Approximate values: calculated results with some random noise added.

Property: band offset VBM(Bi2Te3) − VBM(LaAlO3); system: R-3m Bi2Te3(0001) on Pm-3m LaAlO3(110); approximate r²SCAN+rVV10 with HSE06 band edges value: 1.74 eV.
As for trigonal SrMg2N2(0001) on top of cubic GaN(110), the band offset VBM(SrMg2N2) − VBM(GaN) with approximate r²SCAN+rVV10 with HSE06 band edges comes out at about 0.66 eV.
[approximate r²SCAN+rVV10 with HSE06 band edges] The band offset VBM(CaWO4) − VBM(Cs2TeCl6) for I41/a CaWO4(001) on Fm-3m Cs2TeCl6(100) is -1.93 eV.
Entry for orthorhombic Ag3PS4(100) on top of orthorhombic SrSi6N8(100): approximate r²SCAN+rVV10 with HSE06 band edges band offset VBM(Ag3PS4) − VBM(SrSi6N8) = 1.09 eV.
